Surrogate-model predictions (not first-principles results):

Q: What does ML-r2SCAN+D4 give for Be$_4$ZnTe$_5$ (P2$_1$, no. 4)?
A: The E$_{form}$ is -0.47 eV per atom.